Rough figures, taken from calculations and perturbed at random

Task: estimate the approximate HSE06 hybrid DFT result for Mg on Si's site next to N on O's site in α-quartz SiO2 (P3221) (remark: Mg_Si–N_O(-3) may not be converged; Mg_Si–N_O can rearrange into a lower defect).
Answer: binding energy Eb (energy released on pairing) for (Mg_Si–N_O)^{3-} formed from Mg_Si^{2-} + N_O^{-} -1.97 eV